Estimates for ideal, clean interfaces

## LaZn(111) on rhombohedral Al₂O₃(0001)
ML-estimated r2SCAN+rVV10 results
remark: this method failed a lab check: work of separation
ideal work of separation (W_sep): 2.1 J/m²

## In₄Sn₃O₁₂(001) on Li₃Sb(111)
ML-estimated r2SCAN+rVV10 results
ideal work of separation (W_sep): 1.9 J/m²

## Na₂Te(111) on TiS₂(0001)
ML-estimated r2SCAN+rVV10 results
ideal work of separation (W_sep): 0.4 J/m²

## P63/mmc AuSn(10-11) on Pm-3m Ti3AlC(100)
ML-estimated r2SCAN+rVV10 results
ideal work of separation (W_sep): 2.6 J/m²

## LuRh₂(111) on Fe₃O₄(111)
ML-estimated r2SCAN+rVV10 results
ideal work of separation (W_sep): 3.3 J/m²

## Hf(0001) on TaN-ended Ta2N(10−11) (ε-Fe2N structure)
ML-estimated r2SCAN+rVV10 results
remark: this method has passed no lab check, and failed one on pairs that react
separation work: 3.8 J/m²

## Nb₂GaC(0001) on PrHg(110)
ML-estimated r2SCAN+rVV10 results
ideal work of separation (W_sep): 2.9 J/m²

## MoP(101̄1) on LiPd(101̄0)
ML-estimated r2SCAN+rVV10 results
ideal work of separation (W_sep): 3.2 J/m²

## CuSe₂(010) on CaO(100)
ML-estimated r2SCAN+rVV10 results
remark: this method failed a lab check: work of separation
ideal work of separation (W_sep): 0.4 J/m²

## RuB₂(110) on Sn(110)
ML-estimated r2SCAN+rVV10 results
ideal work of separation (W_sep): 2 J/m²

## RuAl(110) on KYS₂(0001)
ML-estimated r2SCAN+rVV10 results
remark: this method failed a lab check: work of separation
ideal work of separation (W_sep): 0.4 J/m²

## Na(110)/GaN(112̄0)
ML-estimated r2SCAN+rVV10 results
remark: this method failed its lab check
separation work: 1 J/m²

## Ru₅Si₃(010) on TlF(100)
ML-estimated r2SCAN+rVV10 results
remark: this method failed a lab check: work of separation
ideal work of separation (W_sep): 0.7 J/m²

## W₅Si₃(100) on tetragonal MoO₂(001)
ML-estimated r2SCAN+rVV10 results
ideal work of separation (W_sep): 2.9 J/m²

## BaO₂(001) on AlP(100)
ML-estimated r2SCAN+rVV10 results
ideal work of separation (W_sep): 1.3 J/m²

## Al(111) on WSi2(110) (molybdenum disilicide structure)
ML-estimated r2SCAN+rVV10 results
remark: this method has passed no lab check, and failed one on pairs that react
separation work: 2.8 J/m²

## LaNi₂(110) on FeCo(110)
ML-estimated r2SCAN+rVV10 results
ideal work of separation (W_sep): 3.4 J/m²

## Ti₃SiC₂(0001) on Ti₅Si₃(101̄0)
ML-estimated r2SCAN+rVV10 results
ideal work of separation (W_sep): 4.4 J/m²

## ZrRh₃(110) on Ir₃Si(110)
ML-estimated r2SCAN+rVV10 results
ideal work of separation (W_sep): 4.8 J/m²

## Gd₃GaO₆(110) on SrO(100)
ML-estimated r2SCAN+rVV10 results
ideal work of separation (W_sep): 1.1 J/m²

## Pm-3m TmAu(110) on P21/m Ta2Se3(10-1)
ML-estimated r2SCAN+rVV10 results
ideal work of separation (W_sep): 1.7 J/m²

## F-43m BeTe(111)B on Fm-3m Mg2Ge(111)
ML-estimated r2SCAN+rVV10 results
ideal work of separation (W_sep): 0.9 J/m²

## MgI₂(011̄1) on Ag₅SbS₄(010)
ML-estimated r2SCAN+rVV10 results
ideal work of separation (W_sep): 0.3 J/m²

## Sb(0001)/LiYF₄(112)
ML-estimated r2SCAN+rVV10 results
remark: this method failed a lab check: a work of adhesion's change between two substrates
separation work: 0.2 J/m²

## VB₂(101̄2) on SmRh(100)
ML-estimated r2SCAN+rVV10 results
ideal work of separation (W_sep): 4.4 J/m²

## Ba₂ZnN₂(001) on KSnAs(101̄0)
ML-estimated r2SCAN+rVV10 results
ideal work of separation (W_sep): 1 J/m²

## Bi(0001) on RbErO₂(101̄4)
ML-estimated r2SCAN+rVV10 results
remark: this method failed a lab check: work of separation
ideal work of separation (W_sep): 0.3 J/m²

## HoHg(100) on Sr₄As₂O(001)
ML-estimated r2SCAN+rVV10 results
remark: this method failed a lab check: work of separation
ideal work of separation (W_sep): 1.2 J/m²

## Fm-3m Al(100) on R-3c AlF3(11-20)
ML-estimated r2SCAN+rVV10 results
remark: this method failed a lab check: work of separation
ideal work of separation (W_sep): 0.2 J/m²

## TaO₂(100) on Mo₅Ge₃(110)
ML-estimated r2SCAN+rVV10 results
ideal work of separation (W_sep): 1.8 J/m²

## monoclinic Al₂O₃(100) on AlInN₂(100) [wurtzite (11-20)]
ML-estimated r2SCAN+rVV10 results
ideal work of separation (W_sep): 1 J/m²

## CuAu₃(111) on Fe(110)
ML-estimated r2SCAN+rVV10 results
ideal work of separation (W_sep): 3.6 J/m²